Surrogate-model predictions

According to ML-estimated r2SCAN+rVV10, Fd-3m PrMg2(100) on R-3m Ti8C5(01-12) has a W$_{sep}$ of 2.29 J/m2. At the ML-estimated r2SCAN+rVV10 level, Pm-3m VTc(110) on Pm-3m Cu3Au(111) shows a W$_{sep}$ of 3.72 J/m2. According to ML-estimated r2SCAN+rVV10, Ni$_2$Si (101) with a RuAl (110) overlayer (remark: this method has passed no lab check, and failed one on pairs that react) has a W$_{sep}$ of 4.16 J/m2. At the ML-estimated r2SCAN+rVV10 level, Cr$_3$C$_2$ (100)/BaSb$_2$O$_6$ (10$\bar{1}$2) (remark: this method failed a lab check: work of separation) shows a W$_{sep}$ of 2.82 J/m2. According to ML-estimated r2SCAN+rVV10, KPrTe$_2$ (0001)/cubic GaN (110) has a W$_{sep}$ of 0.48 J/m2. At the ML-estimated r2SCAN+rVV10 level, ZrSi (111) with a Bi (0001) overlayer (remark: this method has passed no lab check, and failed one on pairs that react) shows a W$_{sep}$ of 0.91 J/m2. According to ML-estimated r2SCAN+rVV10, Pm-3m NbO(100) on I4/m Hf5Te4(110) has a W$_{sep}$ of 1.84 J/m2. At the ML-estimated r2SCAN+rVV10 level, P63/mmc CuS(0001) on Fm-3m HfN(100) shows a W$_{sep}$ of 2.5 J/m2.